Approximate values from a learned model for possibly hypothetical materials (not first-principles results):

Q: What does ML-r2SCAN+rVV10 with HSE06 band edges give for P on Te's site in ZrGeTe4 in Cmc21 (in the growth that favours it most) (remark: further charges may be stable)?
A: The E_form (EF at midgap) is 0.50 eV.

Task: estimate the ML-r2SCAN+rVV10 with HSE06 band edges result for P_As in Ge2SiAs3 in C2/m, No. 12 (growth conditions giving the lowest defect formation energy) (remark: further charges may be stable).
Answer: E_form (EF at midgap) 0.01 eV